Estimates, from a fitted model

For each compound: ML-estimated linear thermal expansion coefficient [10⁻⁶ K⁻¹]; ML-estimated heat of formation [eV/atom]; ML-estimated Debye temperature [kelvin]; ML-estimated shear modulus [GPa]
barium calcium sulfide (BaCa$_5$S$_6$) = 13.6 -2.45 380 37.9
AlH$_3$N$_2$ = 14.5 -0.64 550 24.4
Ti0.79Zr0.21O2 = 8.1 -3.37 620 82
BGe$_2$S (P6$_3$/mmc) = 9.0 -0.29 330 34.9
Zn-Cu compound Zn$_{0.64}$Cu$_{1.36}$ (Pm$\bar{3}$m) = 19.0 -0.09 310 40.8
EuBr3 = 23.7 -2.03 150 11.0
Y0.6Er0.4AlGe = 13.5 -0.70 350 51
CHf$_2$O = 7.6 -2.05 430 134
sodium hafnium oxide (Na$_4$Hf$_5$O$_{12}$) = 8.6 -3.29 440 72
As$_4$Cl$_{11}$N$_3$ = 34.3 -0.44 150 5.3
barium calcium zirconium sulfide (Ba$_{0.7}$Ca$_{0.3}$ZrS$_3$) = 13.1 -2.08 310 35.6
Nd-Ho compound Nd$_{0.5}$Ho$_{0.5}$ = 12.0 -0.07 170 19.7
B$_5$Ba$_2$ClS$_9$ = 17.0 -1.12 270 17.3
Ca3Co5O8 = 13.4 -2.00 440 56
Mn$_{0.25}$Mg$_{0.75}$SO$_4$ = 13.1 -2.14 530 42.9
NdFe0.1In0.9O3 = 9.1 -2.79 420 66
Ga-Sn compound Ga$_3$Sn = 19.9 -0.04 210 19.6